Estimates, from a fitted model

# ML-estimated energy gap [electronvolts]; ML-estimated energy of formation [eV per atom]; ML-estimated highest phonon frequency [cm⁻¹]; ML-estimated rigidity modulus [GPa]
BaRh2O4: 1.76 -1.65 619 40.3
Cs5SnAs3: 0.85 -0.57 215 6.6
KMn(SeO3)2: 3.73 -1.47 848 18.8
CeNi0.92Co0.08O3: 1.95 -2.68 620 70
Ag2Eu2GeSe6 (Cc): 1.32 -1.04 253 18.3
Ho0.02La1.98CdS4: 2.52 -1.98 326 26.8
Sr0.09Ba0.91TeO4: 3.44 -2.05 799 29.3
HfMnS3: 1.67 -1.48 351 32.3
Sc4Sn2Se9Pb: 0.86 -1.29 262 28.5
Cd4Sb2Cl3: 1.91 -0.70 223 11.8
Mg1.9Ba0.1SiSe4: 2.97 -1.15 450 24.0
Cs0.34Rb1.66TeBr6: 2.09 -1.17 203 7.0
RbNa0.05Li0.95Zn2O3: 3.41 -1.79 690 34.7
NaIn1.55Sb0.45O4: 3.44 -1.91 657 54
K13Mg2Nb3Ca2O18: 4.28 -2.46 747 26.9
Mg0.4Ca0.6Br2: 6.26 -2.15 273 10.3
Cs3Bi0.76Sb1.24Br9: 2.39 -1.31 208 7.4
Mg2Ti0.06Nb0.94N3: 2.66 -1.22 809 79
HgSiO3: 3.69 -2.03 1014 31.4
Cu0.06Ag0.94InTe2: 0.98 -0.29 176 14.4
Tl3As0.85P0.15Se3: 1.41 -0.31 301 5.3
Cu3PSe4Cl: 2.05 -0.33 415 20.5
Rb1.8K1.2YAs2S8: 2.35 -1.07 466 9.9
Ta4GaO4Se4: 0.17 -1.72 630 52